| Compound | Space group | System | Functional | Remark | Formation energy with the Fermi level at midgap [eV] |
|---|---|---|---|---|---|
| calcium gallium sulfide CaGa2S4 | Fddd, No. 70 | La at the Ca position, growth conditions most conducive to defect formation | ML-r2SCAN with HSE06 band edges | further charges may be stable | -0.11 |